Output of a DFT surrogate for possibly hypothetical materials

Calculations on Sr3Ga3CoCu3Ir2 (P2/m) with ML-r2SCAN yield an estimated energy band gap of 0.0 eV.

Calculations on Mg$_2$P$_2$S$_{15}$Sc$_6$ (Pbcn, no. 60) with ML-vdW-DF-cx yield an estimated energy band gap of 1.6 eV.

Calculations on MnFeGe$_2$ (manganese iron germanide) (Imm2, no. 44) with ML-r2SCAN yield a G of 60 GPa.

Calculations on Si0.90625Ge0.09375/GaAs on Ge(110) with ML-HSE06 with spin–orbit coupling (remark: this method failed a lab check) yield an E$_c$(GaAs) - E$_c$(Si$_{0.90625}$Ge$_{0.09375}$) of 0.4 eV.

With ML-r2SCAN, we obtain for a (103)-oriented intermetallic NbTi$_2$Pt$_3$ surface (P4/mmm, no. 123) a surface formation energy of 2.1 J/m2.

Calculations on Sc$_2$SeTe$_2$ (Fddd, no. 70) with ML-r2SCAN+rVV10 yield an estimated energy band gap of 0.2 eV.

Calculations on a (11$\bar{2}$0)-oriented As$_2$CaGa$_2$O$_7$ surface (R$\bar{3}$c, no. 167) with ML-r2SCAN yield an ionization potential (IP) of 6.3 eV.

Calculations on the (100) surface of CoZn (P4/mmm) with ML-r2SCAN yield a surface formation energy of 1.7 J/m2.